Compound, Theory, Remark, Work of separation W_sep without relaxation [J m-2]
film of Bi3In on amorphous Al2O3, ML-r²SCAN, a learned potential made the glass, 0.32
film of LaHf on amorphous ZrO2, ML-r²SCAN, a learned potential made the glass, 3.65
BiCa on amorphous HfO2, ML-r²SCAN, a learned potential made the glass, 2.01
film of crystalline Hf3Nb on amorphous SiO2, ML-r²SCAN, a learned potential made the glass, 3.40
"film of largely disordered CuNb on amorphous HfO2, with 2 interfacial O atoms per nm²", ML-r²SCAN, a learned potential made the glass, 3.30
film of Ti3Tl on amorphous ZrO2, ML-r²SCAN, a learned potential made the glass, 2.99
film of largely disordered Sc3V on amorphous HfSiO4, ML-r²SCAN, a learned potential made the glass, 3.88
"film of crystalline Ru3Nb on amorphous HfO2, with 4.5 interfacial O atoms per nm²", ML-r²SCAN, a learned potential made the glass, 2.77